Within ML-PBEsol+U, RbCaAsS4 (Ama2) is found to have a high-frequency dielectric constant of 4.30. Within ML-DFT-r2SCAN, AgInHfS3 (Cm) is found to have a r2SCAN electronic dielectric constant of 9.3. Tl3Ga3Se2S4 (C2/m) was studied in ML-DFT-r2SCAN, where its high-frequency dielectric constant equals 7.21. CeCdTeI (Pna21) was studied in ML-DFT-r2SCAN, where its r2SCAN electronic dielectric constant equals 7.70. LiCd2AlTe4 (Pmn21) was studied in ML-DFT-r2SCAN, where its r2SCAN electronic dielectric constant equals 6.32. Within ML-r2SCAN+U and HSE06, Ba2MnWO6 (P-1) is found to have a high-frequency dielectric constant of 4.43. C8H13NO2 (P21) was studied in ML-DFT-r2SCAN, where its r2SCAN electronic dielectric constant equals 2.48. K2TlCo3F9 (C2/m) was studied in ML-DFT-HSE06, where its high-frequency dielectric constant equals 2.52. Within ML-r2SCAN+U, MgAs2O6 (C2/c) is found to have a high-frequency dielectric constant of 2.94. Sr5Ti2N6 (P-1) was studied in ML-DFT-r2SCAN, where its high-frequency dielectric constant equals 5.64. Within ML-r2SCAN+U and HSE06, La5Mo4O16 (P1) is found to have a high-frequency dielectric constant of 5.34. Within ML-DFT-HSE06, Ba2HfSe4 (Pbam) is found to have a high-frequency dielectric constant of 6.22. Ge3TiO8 (P3221) was studied in ML-DFT-r2SCAN, where its r2SCAN electronic dielectric constant equals 2.99. Sr2Li6CaO6 (P63/mmc) was studied in ML-DFT-r2SCAN, where its r2SCAN electronic dielectric constant equals 3.18. Li4Ta2AgSb3O14 (Cc) was studied in ML-DFT-r2SCAN, where its r2SCAN electronic dielectric constant equals 4.46. C12H9NO4S2 (P-1) was studied in ML-r2SCAN+rVV10 and HSE06, where its high-frequency dielectric constant equals 3.30.